Surrogate-model predictions for materials that may not exist (not calculations):

We ran ML-r2SCAN on LuYGaSbO$_7$ in C2/c (temp. 300 K) and found that its κ$_{lat}$ (grain size 100 nm) is 2.78 W/(m·K).
We ran ML-r2SCAN on TbSc$_3$S$_6$ in P2$_1$/m (temp. 300 K) and found that its κ$_{lat}$ (grain size 100 nm) is 2.42 W/(m·K).
We ran ML-r2SCAN+rVV10 on Mg$_2$In$_8$AsP$_7$Se$_2$ in P2/c (temp. 300 K) and found that its κ$_{lat}$ (grain size 100 nm) is 3.99 W/(m·K).
We ran ML-r2SCAN on U$_3$Fe$_4$Cu$_2$O$_{17}$ in P2$_1$2$_1$2$_1$ (temp. 300 K) and found that its κ$_{lat}$ (grain size 100 nm) is 2.56 W/(m·K).
When GdY3H4S4 in P4/nmm (at 300 K) is calculated with ML-r2SCAN, the κ$_{lat}$ (grain size 100 nm) is 4.9 W/(m·K).
We ran ML-r2SCAN+U on Cr$_2$Ti$_6$O$_{15}$ in R32 (temp. 300 K) and found that its κ$_{lat}$ (grain size 100 nm) is 4.31 W/(m·K).
We ran ML-r2SCAN on La$_3$AgIn$_2$S$_8$ in I$\bar{4}$2d (temp. 300 K) and found that its κ$_{lat}$ (grain size 100 nm) is 0.59 W/(m·K).
We ran ML-r2SCAN on K$_5$Ni$_6$O$_{12}$ in P1 (temp. 300 K) and found that its κ$_{lat}$ (grain size 100 nm) is 1.79 W/(m·K).
When Ga$_5$SiGe$_4$ in P2$_1$2$_1$2 (temp. 300 K) is calculated with ML-r2SCAN, the κ$_{lat}$ (grain size 100 nm) is 3.08 W/(m·K).
We ran ML-r2SCAN+rVV10 on RbDyZnTe$_3$ in Cmcm (temp. 300 K) and found that its κ$_{lat}$ (grain size 100 nm) is 0.91 W/(m·K).
When Rb$_4$Hf$_5$GeO$_{14}$ in P$\bar{3}$m1 (temp. 300 K) is calculated with ML-r2SCAN, the κ$_{lat}$ (grain size 100 nm) is 3.28 W/(m·K).
When CaPtTeO$_6$ in Cm (temp. 300 K) is calculated with ML-r2SCAN, the κ$_{lat}$ (grain size 100 nm) is 8.7 W/(m·K).
When AgIn$_3$P$_2$S$_2$ in P$\bar{4}$m2 (temp. 300 K) is calculated with ML-r2SCAN+rVV10, the κ$_{lat}$ (grain size 100 nm) is 1.53 W/(m·K).
When GaAsO$_3$ in P2$_1$/c (temp. 300 K) is calculated with ML-r2SCAN+rVV10, the κ$_{lat}$ (grain size 100 nm) is 3.18 W/(m·K).
We ran ML-r2SCAN+rVV10 on Al$_4$As$_3$P in P$\bar{4}$3m (temp. 300 K) and found that its κ$_{lat}$ (grain size 100 nm) is 18.5 W/(m·K).
We ran ML-r2SCAN+U on MnCo(SO$_4$)F in P$\bar{1}$ (temp. 300 K) and found that its κ$_{lat}$ (grain size 100 nm) is 1.88 W/(m·K).